an ML model of a dielectric-dependent hybrid + SOC predicts that the interface of Ba0.5Ca0.5GeO3 with YLuO3, (001) orientation, at the in-plane lattice constant of BaZr0.75Sn0.25O3 (remark: this method failed a lab check) has a valence band offset of the first layer with respect to the second layer of -0.17 eV.
an ML model of a dielectric-dependent hybrid + SOC gives the interface of PbHfO3 with SrHfO3, (001) orientation, at the in-plane lattice constant of SrTiO3 (remark: this method failed a lab check) a valence band offset of the first layer with respect to the second layer of 1.27 eV.
an ML model of a dielectric-dependent hybrid + SOC predicts that the interface of β-(In0.25Ga0.75)2O3 with β-Sc2O3, (−201) orientation, at the in-plane lattice constant of β-Al0.75Ga1.25O3 (remark: this method failed a lab check) has a valence band offset of the first layer with respect to the second layer of 0.22 eV.
an ML model of a dielectric-dependent hybrid + SOC gives the interface of β-(Al0.375Ga0.625)2O3 with β-(In0.125Ga0.875)2O3, (001) orientation, at the in-plane lattice constant of β-In2O3 (remark: this method failed a lab check) a valence band offset of the first layer with respect to the second layer of 0.03 eV.
an ML model of a dielectric-dependent hybrid + SOC predicts that NaSbO3/PbTi0.75Ge0.25O3 on LaSc0.25In0.75O3(001) (remark: this method failed a lab check) has a valence band offset of the first layer with respect to the second layer of -1.32 eV.
an ML model of a dielectric-dependent hybrid + SOC predicts that the interface of Sr0.5Pb0.5TiO3 with CaTiO3, (001) orientation, at the in-plane lattice constant of Ba0.5Pb0.5Hf0.75Sn0.25O3 (remark: this method failed a lab check) has a valence band offset of the first layer with respect to the second layer of 0.67 eV.
an ML model of a dielectric-dependent hybrid + SOC gives the interface of AgNbO3 with Ca0.5Pb0.5Zr0.5Sn0.5O3, (001) orientation, at the in-plane lattice constant of LSAT (remark: this method failed a lab check) a valence band offset of the first layer with respect to the second layer of -0.12 eV.
an ML model of a dielectric-dependent hybrid + SOC predicts that the interface of Sr0.5Ca0.5Hf0.75Sn0.25O3 with PbHfO3, (001) orientation, at the in-plane lattice constant of LaSc0.5In0.5O3 (remark: this method failed a lab check) has a valence band offset of the first layer with respect to the second layer of -1.32 eV.
an ML model of a dielectric-dependent hybrid + SOC gives the interface of BiAl0.25Lu0.75O3 with NaSbO3, (001) orientation, at the in-plane lattice constant of SrGeO3 (remark: this method failed a lab check) a valence band offset of the first layer with respect to the second layer of 2.16 eV.
an ML model of a dielectric-dependent hybrid + SOC gives CaZrO3/CaZr0.25Ti0.75O3 on YAlO3(001) (remark: this method failed a lab check) a valence band offset of the first layer with respect to the second layer of -0.24 eV.
an ML model of a dielectric-dependent hybrid + SOC predicts that the interface of PbZrO3 with LaInO3, (001) orientation, at the in-plane lattice constant of KNb0.5Sb0.5O3 (remark: this method failed a lab check) has a valence band offset of the first layer with respect to the second layer of 0.69 eV.
an ML model of a dielectric-dependent hybrid + SOC predicts that the interface of KTaO3 with La0.5Y0.5ScO3, (001) orientation, at the in-plane lattice constant of KNbO3 (remark: this method failed a lab check) has a valence band offset of the first layer with respect to the second layer of -0.07 eV.